Compound  Space group  Functional  Bulk modulus (K) [GPa]
Zr2MgAuGa2  P3m1  ML-r²SCAN  109